None of the values below was calculated or measured; each is a machine-learned estimate of what the named method would yield. Some random noise has been added.

Surrogate HSE06 predicts the defect-defect binding energy for the 1NN complex of the S interstitial with one S atom in place of a host Se atom in zinc-blende ZnSe (remark: all defects neutral) to be about 0.8 eV.
Turning to a defect pair in SnO with the N_O substitutional defect next to Cu at an interstitial site, the surrogate HSE06 pair binding energy (neutral charge states, negative if unbound) amounts to 0.8 eV.
Question: For one Co atom in an interstitial position paired with a single Ta interstitial at nearest-neighbour distance in SiGe (F-43m), what is the pair dissociation energy (energy needed to split the neutral pair into isolated neutral defects) in surrogate HSE06? Answer: 1.3 eV.
Q: What is the surrogate HSE06 neutral complex binding energy for a substitutional Ti atom next to the Cl interstitial in germanium? A: 1.22 eV.
